Estimated by a model fitted to DFT

| compound | space group | system | functional | remark | result |
|---|---|---|---|---|---|
| monoclinic HfO2 | - | interstitial vanadium adjacent to C substituting for O | ML-HSE | shallow levels aren't counted | (3+/5+) transition level above the valence band 1.99 eV |
| alpha-Al2O3 | R-3c | Sc–Na defect pair (Sc_Al–Na_Al) | ML-HSE | shallow levels aren't counted | (1-/0) acceptor level above the valence band 1.32 eV |
| 4H-SiC | P6_3mc | Ge–C defect pair (Ge_C–C_Si) | estimated HSE | shallow levels aren't counted | (0/1+) donor level above the valence band 0.64 eV |
| diamond cubic Si | Fd-3m | Al–vacancy pair (v_Si–Al_Si) | ML-HSE | shallow levels aren't counted | (1-/0) acceptor level above the valence band 0.57 eV |